{"formula": "YBiO₄", "sg": "C2/c", "xc": "ML-DFT (r2SCAN)", "high-frequency dielectric constant ε∞ (r2SCAN)": 5.39}
{"formula": "HgCa₅I₁₂", "sg": "C2", "xc": "ML-DFT (r2SCAN)", "high-frequency dielectric constant ε∞ (r2SCAN)": 3.76}